Surrogate-model predictions

{"formula": "P6222 NbSi2(10-10) on Fm-3m K2Te(110)", "xc": "estimated r²SCAN+rVV10", "remark": "this method failed a lab check: work of separation", "work of interfacial separation [J m-2]": 0.87}